Machine-learning estimates, not calculations

{"compound": "Fm-3m PrH2(110) on P-4m2 Si3Ge(112) [diamond structure (110)]", "method": "surrogate r2SCAN+rVV10", "remark": "this method failed a lab check: work of separation", "work of separation [J/m²]": 2.28}
{"compound": "Rh(111) on a ZrO2(111) (baddeleyite structure) substrate", "method": "surrogate r2SCAN+rVV10", "remark": "this method failed a lab check: a work of adhesion's change between two substrates", "work of separation [J/m²]": 1.43}
{"compound": "W5Si3-type V5Si3(101) grown on hexagonal Na3Sb(10-10)", "method": "surrogate r2SCAN+rVV10", "remark": "this method failed a lab check: work of separation", "work of separation [J/m²]": 1.17}
{"compound": "P4/mmm CuAu(110) on Fm-3m TiC(100)", "method": "surrogate r2SCAN+rVV10", "work of separation [J/m²]": 2.27}
{"compound": "cubic Cu3TaS4(110) grown on cubic Cu3NbSe4(110)", "method": "surrogate r2SCAN+rVV10", "work of separation [J/m²]": 1.38}
{"compound": "hexagonal Zr5Si3(10-10) grown on cubic ZrOS(110)", "method": "surrogate r2SCAN+rVV10", "remark": "this method failed a lab check: work of separation", "work of separation [J/m²]": 2.56}
{"compound": "tetragonal FePt(101) grown on cubic MgAg(110)", "method": "surrogate r2SCAN+rVV10", "work of separation [J/m²]": 3.09}
{"compound": "face-centered cubic Al(100) grown on orthorhombic YGe3(001)", "method": "surrogate r2SCAN+rVV10", "work of separation [J/m²]": 1.75}